Surrogate-model predictions

Fm-3m Th(110) on Pm-3n Nb3Au(100) was studied in surrogate r2SCAN+rVV10, where its work of separation W_sep equals 3.4 J/m2. Within surrogate r2SCAN+rVV10, a HfMo2 (111)/ZnSiO3 (100) stack (remark: this method failed a lab check: work of separation) is found to have a work of separation W_sep of 3.5 J/m2. Im-3m W(100) on I4/mmm Mn3Ga(001) was studied in surrogate r2SCAN+rVV10, where its work of separation W_sep equals 4.7 J/m2. Within surrogate r2SCAN+rVV10, a TaTe2 (20-1)/ZrSi (010) stack is found to have a work of separation W_sep of 0.6 J/m2. a FePt (101)/Pt (110) stack was studied in surrogate r2SCAN+rVV10, where its work of separation W_sep equals 3.7 J/m2. a Pb (110)/Fe (111) stack was studied in surrogate r2SCAN+rVV10, where its work of separation W_sep equals 2.6 J/m2. Within surrogate r2SCAN+rVV10, P-43m Cu3VSe4(100) on F-43m CuCl(100) is found to have a work of separation W_sep of 0.8 J/m2. Within surrogate r2SCAN+rVV10, a Ni3Sn4 (001)/Pt2Si (100) stack is found to have a work of separation W_sep of 2.6 J/m2.